ML-DFT-r2SCAN predicts that Ru3Cu2 (space group R-3m) has a hydrostatic bulk modulus of 242 GPa.

ML-DFT-r2SCAN predicts that D019 Mg3Sn has a Young's modulus of 37.2 GPa.